Estimates for ideal, clean interfaces

## film of SrSn(010) on Ti2InN(0001)
estimated r²SCAN+rVV10 results
work per unit area to separate the interface into two free surfaces: 1.76 J m-2

## film of Rh(111) on BaMoO4(101)
estimated r²SCAN+rVV10 results
remark: this method failed a lab check: work of separation
work per unit area to separate the interface into two free surfaces: 0.85 J m-2

## film of Pd2Si(11-21) on CuGaTe2(110)
estimated r²SCAN+rVV10 results
remark: this method failed a lab check: work of separation
work per unit area to separate the interface into two free surfaces: 1.16 J m-2

## film of PtTe2(0001) on MgAl2C2(0001)
estimated r²SCAN+rVV10 results
remark: this method failed a lab check: work of separation
work per unit area to separate the interface into two free surfaces: 0.69 J m-2

## film of YIr2(100) on TaTe2(20-1)
estimated r²SCAN+rVV10 results
work per unit area to separate the interface into two free surfaces: 1.62 J m-2

## film of Pa(101) on TaSi2(10-10)
estimated r²SCAN+rVV10 results
work per unit area to separate the interface into two free surfaces: 4.19 J m-2

## P21/c Ca3WO6(010) on I4mm BaSrTi2O6(100) [perovskite (110)]
estimated r²SCAN+rVV10 results
work per unit area to separate the interface into two free surfaces: 1.69 J m-2

## film of cubic CuI(110) on ZnGa2O4(110)
estimated r²SCAN+rVV10 results
work per unit area to separate the interface into two free surfaces: 0.79 J m-2

## film of HfTe2(0001) on AuSn(10-11)
estimated r²SCAN+rVV10 results
work per unit area to separate the interface into two free surfaces: 0.58 J m-2

## film of VTc(110) on MgAl2Se4(0001)
estimated r²SCAN+rVV10 results
remark: this method failed a lab check: work of separation
work per unit area to separate the interface into two free surfaces: 0.79 J m-2

## film of YPt3(111) on δ-NbN(100)
estimated r²SCAN+rVV10 results
work per unit area to separate the interface into two free surfaces: 2.5 J m-2

## P3121 IrGe4(0001) on Fd-3m SrPd2(111)
estimated r²SCAN+rVV10 results
work per unit area to separate the interface into two free surfaces: 2.5 J m-2

## film of ScSe(100) on Ba3Nb2O8(01-12)
estimated r²SCAN+rVV10 results
remark: this method failed a lab check: work of separation
work per unit area to separate the interface into two free surfaces: 1.03 J m-2

## film of Ti5Te4(110) on SnO2(101)
estimated r²SCAN+rVV10 results
remark: this method failed a lab check: work of separation
work per unit area to separate the interface into two free surfaces: 1.58 J m-2

## film of FePd(001) on OsAl2(001)
estimated r²SCAN+rVV10 results
remark: this method failed a lab check: work of separation
work per unit area to separate the interface into two free surfaces: 3.88 J m-2

## P-6m2 MoP(10-10) on P-62m Pd2Si(10-10)
estimated r²SCAN+rVV10 results
work per unit area to separate the interface into two free surfaces: 2.66 J m-2

## Pt3Sn(111)/rock salt-type LiCl(001) interface
estimated r²SCAN+rVV10 results
remark: this method failed a lab check: a work of adhesion's change between two substrates
reversible work per unit area to separate the interface into two free surfaces: 0.41 J m-2

## film of MnSb(10-10) on V3B4(110)
estimated r²SCAN+rVV10 results
work per unit area to separate the interface into two free surfaces: 2.58 J m-2

## Re(0001)/spinel-type MgAl2O4(001) interface
estimated r²SCAN+rVV10 results
remark: this method failed a lab check: a work of adhesion's change between two substrates
reversible work per unit area to separate the interface into two free surfaces: 0.9 J m-2

## film of Al(111) on Zr2N2S(0001)
estimated r²SCAN+rVV10 results
remark: this method failed a lab check: work of separation
work per unit area to separate the interface into two free surfaces: 1.33 J m-2

## film of Cr5B3(001) on AlP(100)
estimated r²SCAN+rVV10 results
remark: this method failed a lab check: work of separation
work per unit area to separate the interface into two free surfaces: 4.52 J m-2

## P-6m2 NbN(10-11) on I41md NbAs(103)
estimated r²SCAN+rVV10 results
work per unit area to separate the interface into two free surfaces: 2.91 J m-2

## film of Ni2Si(100) on AgAlTe2(110)
estimated r²SCAN+rVV10 results
remark: this method failed a lab check: work of separation
work per unit area to separate the interface into two free surfaces: 1.66 J m-2

## P63/mmc Ru(0001) on P63/mmc Mo2GaC(10-10)
estimated r²SCAN+rVV10 results
work per unit area to separate the interface into two free surfaces: 2.89 J m-2